Estimates, from a fitted model

Columns: ML-estimated E_g [electron volts]; ML-estimated ΔH_f [eV/atom]
TmBi2BrTe4, 0.54 -0.70
Zn0.95Cd0.05Te, 2.2 -0.59
CsSnICl2 (space group Pm-3m), 2.1 -1.42
In2Zn3B2As6, 1.0 -0.14
CsLaTeS, 3.0 -1.93
LiSm(TaSe3)2, 0.51 -1.30
AuPSe4, 1.5 -0.09
Sr3GaAgS5, 2.8 -1.69
Tl2SeBr4I2 (space group Fm-3m), 1.6 -0.46
La0.6Y0.4H3, 2.2 -0.61
K0.25Rb0.75SnI3, 1.7 -0.96
HoMnS2Br, 2.6 -1.75
BaPrNaSe3, 2.7 -2.02
K3TaSe4, 2.7 -1.27
Mg4GaFeTe6Se, 1.2 -0.80
Pb0.85Ge0.15Se, 0.26 -0.46
Ga4SiAs2Te, 1.4 -0.31
K2Li2GeSe4, 2.5 -1.15
Ni0.6Zn0.4In2O4, 2.8 -1.78
CsCeCdTe3, 1.9 -1.30
Ga1.9Al0.1S3, 3.1 -1.05
Cd0.72Zn0.28S (space group P6_3mc), 2.7 -0.84
Ti0.08Tb0.92B3O6, 3.5 -3.02
YbAlWO6 (space group Pna2_1), 3.8 -3.10